Estimates for ideal, clean interfaces

Q: What does ML-predicted r²SCAN+rVV10 give for a Ni₃Si(110)/ZrTe₂(0001) junction?
A: The work of separation (WoS) is 1.8 J/m^2.